Machine-learning estimates, not calculations

- tetragonal Mn2Au(001) deposited on hexagonal Pt2Si3(10-10): ML-predicted r2SCAN+rVV10 work of separation W_sep 3.07 J/m2
- P-3m1 Pd3P2S8(0001) on P-3m1 Er2O2Se(0001): ML-predicted r2SCAN+rVV10 work of separation W_sep 0.24 J/m2
- cubic TiN(100) deposited on cubic Co(110): ML-predicted r2SCAN+rVV10 work of separation W_sep 2.6 J/m2
- orthorhombic As2O5(100) deposited on tetragonal Cu2HgSiTe4(001): ML-predicted r2SCAN+rVV10 work of separation W_sep 1.31 J/m2